Learned estimates of DFT results:

an ML model of the study of a defect (r2SCAN, against HSE06's band edges) gives nickel at the tellurium position in SnCd2Mg12Te16 [P1] (remark: further charges may be stable) a defect formation energy E_f (EF at midgap, most favorable chemical potentials) of 2.94 eV.

ML-r²SCAN gives Ru12V2P7 [P-3] a Drude plasma frequency of 1.66 eV.

ML-r²SCAN gives Co2MoAl [P4/mmm] an incompressibility of 193 GPa.

ML-r²SCAN gives NpCu2Li2S4 [C2/m] an electron effective mass of 6.1 m0.